At the ML-r2SCAN+rVV10 level, the Sb (01-12)/monolayer PtTe2 contact shows an unrelaxed separation energy per unit area of 0.41 J m-2.

At the ML-r2SCAN+rVV10 level, the Pd (110)/monolayer arsenene contact shows an unrelaxed separation energy per unit area of 2.64 J m-2.

At the ML-r2SCAN+rVV10 level, the NiAl (110)/monolayer PtS2 contact shows an unrelaxed separation energy per unit area of 1.35 J m-2.

At the ML-r2SCAN+rVV10 level, the AuIn2 (111)/monolayer h-BN contact shows an unrelaxed separation energy per unit area of 0.28 J m-2.

According to ML-r2SCAN+rVV10, the TaN (100)/monolayer MoSi2N4 contact has an unrelaxed separation energy per unit area of 0.85 J m-2.

At the ML-r2SCAN+rVV10 level, monolayer BiOCl on 1T-TaSe2 shows an unrelaxed separation energy per unit area of 0.23 J m-2.

According to ML-r2SCAN+rVV10, the Ag (100)/monolayer Bi2Se3 contact has an unrelaxed separation energy per unit area of 0.83 J m-2.

According to ML-r2SCAN+rVV10, the Cu (100)/monolayer ZrSe2 contact has an unrelaxed separation energy per unit area of 1.08 J m-2.